Estimates for ideal, clean interfaces

Q: What does ML-predicted r²SCAN+rVV10 give for L12 TmIn₃(110)/tetragonal NbTe₄(100)?
A: The work of separation per unit area is 1.28 J/m^2.

Task: estimate the ML-predicted r²SCAN+rVV10 result for fcc Cu(110)/monoclinic ZrTe₃(001).
Answer: work of separation per unit area 1.32 J/m^2

Task: estimate the ML-predicted r²SCAN+rVV10 result for cubic LaZn(111)/cubic HfW₂(111).
Answer: work of separation per unit area 4.07 J/m^2

Task: estimate the ML-predicted r²SCAN+rVV10 result for the Co2Si-type Ni₂Si(101)–W(110) interface (remark: this method has passed no lab check, and failed one on pairs that react).
Answer: interface separation energy 4.84 J/m^2